Machine-learning estimates for materials that may not exist

Crystal & Space group & Functional & Bulk elastic modulus [GPa] \\
\hline
YGa3(NO2)4(NO3)16 & C2 & ML-r²SCAN+rVV10 & 18.3 \\
Cu2 P6 S7 Y14 & R-3m & ML-r²SCAN+rVV10 & 93 \\
Mg-Al-Pd-Rh compound MgAl3Pd2Rh2 & P63/mmc & ML-DFT-r2SCAN & 158 \\
Sc4Ta4Mn3ZnNiPt3 & P4/nmm & ML-DFT-r2SCAN & 145 \\
Ag3 Lu4 Mo12 O32 Tl1 & P63mc & ML-DFT-r2SCAN & 145 \\
TiBaC & Pnma & ML-DFT-r2SCAN & 36.4 \\
AgCu7Nb16O48 & P-1 & ML-r²SCAN+U & 155 \\
barium bismuth iron oxide (Ba2BiFe3O8) & P4/mmm & ML-r²SCAN+U & 126 \\
Mg-Zn-Ga compound Mg8ZnGa2 & Fddd & ML-DFT-r2SCAN & 46.6 \\
titanium barium selenide (TiBa2Se4) & Pbam & ML-r²SCAN+rVV10 & 46.2 \\
H18C26S2NClO2 & P-1 & ML-r²SCAN+rVV10 & 13.4 \\
Lu3 Mn24 Ru18 Si6 Zr1 & Imm2 & ML-DFT-r2SCAN & 158 \\
Li2C6H4O8S2·4H2O & P-1 & ML-r²SCAN+rVV10 & 29.3 \\
Co1 Cu6 Ir3 Mo12 Pt2 & P63mc & ML-DFT-r2SCAN & 259 \\
Ac-Co-Al compound AcCoAl & C2/m & ML-DFT-r2SCAN & 52 \\
scandium gallium antimonide (Sc10Ga3Sb3) & Amm2 & ML-DFT-r2SCAN & 79 \\
CuGeAsS & I212121 & ML-r²SCAN+rVV10 & 81 \\
strontium hafnium bismuth oxide (Sr2HfBiO6) & P21/c & ML-r²SCAN+rVV10 & 146 \\
SrCa3Eu2Ir2O12 & P21/c & ML-DFT-r2SCAN & 143 \\
S4 Si2 Yb1 & Pbcm & ML-DFT-r2SCAN & 37.5 \\
lithium technetium chloride (Li2TcCl6) & P-31m & ML-DFT-r2SCAN & 18.4 \\
K2 Pd1 S8 Ti3 V2 & Cm & ML-DFT-r2SCAN & 64 \\
O6 Te1 Tm2 & P42/mnm & ML-DFT-r2SCAN & 175 \\
As4 Ga4 Hg1 Te1 & R3m & ML-DFT-r2SCAN & 64 \\
Ba-Sr-Zn-Ag compound Ba4Sr4Zn6Ag7 & R-3m & ML-DFT-r2SCAN & 28.5 \\
strontium silver manganese sulfide (SrAg2MnS4) & I-42m & ML-DFT-r2SCAN & 53 \\
Ti-Ni-Sn compound Ti6NiSn2 & P-62m & ML-DFT-r2SCAN & 120 \\
Se1 Te5 Y6 & C2/m & ML-DFT-r2SCAN & 64 \\
Zr-Ir-In compound ZrIrIn & P-62m & ML-DFT-r2SCAN & 162 \\
B2 Ba3 Ti2 & P21/m & ML-DFT-r2SCAN & 19.8 \\
Ag1 Al1 Ba2 O12 P3 & P-1 & ML-DFT-r2SCAN & 68 \\
V8Si & I4/mmm & ML-DFT-r2SCAN & 180 \\